Surrogate-model predictions for possibly hypothetical materials:

Q: What does ML-r²SCAN shifted to the HSE06 gap give for CsYbSiO4 (Pnma)?
A: The direct optical absorption onset E$_{onset}$ at 1 μm⁻¹ is 4.60 eV.

Task: estimate the ML-r²SCAN+U shifted to the HSE06 gap result for Ra2FeF6 (Cmce).
Answer: direct optical absorption onset E$_{onset}$ at 1 μm⁻¹ 5.98 eV

Q: What does ML-r²SCAN+U shifted to the HSE06 gap give for LaYTi2O6 (Pmc21)?
A: The direct optical absorption onset E$_{onset}$ at 1 μm⁻¹ is 2.17 eV.

Task: estimate the ML-r²SCAN+U shifted to the HSE06 gap result for Co$_{2}$WGe$_{4}$O$_{12}$ (P4/nbm, No. 125).
Answer: direct optical absorption onset E$_{onset}$ at 1 μm⁻¹ 2.85 eV

Q: What does ML-r²SCAN shifted to the HSE06 gap give for TlGaSiO4 (P31c)?
A: The direct optical absorption onset E$_{onset}$ at 1 μm⁻¹ is 5.37 eV.

Q: What does ML-r²SCAN+U shifted to the HSE06 gap give for BaGaCrO5 (C2/c)?
A: The direct optical absorption onset E$_{onset}$ at 1 μm⁻¹ is 1.93 eV.

Q: What does ML-r²SCAN+U shifted to the HSE06 gap give for V2ZnSnF8 (Cmcm)?
A: The direct optical absorption onset E$_{onset}$ at 1 μm⁻¹ is 3.02 eV.

Q: What does ML-r²SCAN+U shifted to the HSE06 gap give for Ca2CoTaO6 (No. 15)?
A: The direct optical absorption onset E$_{onset}$ at 1 μm⁻¹ is 3.54 eV.